ML-r²SCAN gives the (0001) surface of Hf6As2Te (P-3m1) a work function of 4.20 eV.

ML-r²SCAN gives the (113) facet of tetragonal Hf6Mg3ZnSiB9 (P4/mmm) a work function of 3.94 eV.

ML-r2SCAN+rVV10 gives the (103) facet of tetragonal YPd2Au (P4/mmm) a work function of 4.04 eV.

ML-r²SCAN gives the (10-11) facet of hexagonal Ca2B (P63/mmc) a work function of 2.80 eV.

ML-r²SCAN predicts that the (110) facet of orthorhombic Nb3GaN (Cmcm) has a work function of 3.72 eV.

ML-r²SCAN predicts that the (001) surface of MnZr5N6 (Fmmm) has a work function of 2.39 eV.

ML-r²SCAN gives the (01-12) facet of rhombohedral CaLuZr2N4 (R-3m) a work function of 1.99 eV.

ML-r²SCAN gives the (10-11) surface of Ba9In3N2 (P-3m1) a work function of 2.38 eV.

ML-r²SCAN gives the (121) surface of ScCrC2 (Pmmn) a work function of 3.72 eV.

ML-r²SCAN gives the (001) surface of BaRh2P2 (I4/mmm) a work function of 1.51 eV.

ML-r²SCAN predicts that the (110) facet of orthorhombic NpRhGa2 (C2221) has a work function of 3.78 eV.

ML-GGA-PBEsol predicts that the (110) facet of tetragonal TaCrOSi3 (P4mm) has a work function of 4.23 eV.

ML-r2SCAN+rVV10 predicts that the (112) facet of tetragonal BaRhBiAs (P4/nmm) has a work function of 3.48 eV.

ML-r2SCAN+rVV10 gives the (100) facet of tetragonal YZrGe (P4/nmm) a work function of 3.51 eV.

ML-r²SCAN predicts that the (013) facet of orthorhombic Ba2LaPd (Immm) has a work function of 2.38 eV.

ML-r²SCAN predicts that the (100) facet of tetragonal Nb5Pt4Au (P4/mmm) has a work function of 4.35 eV.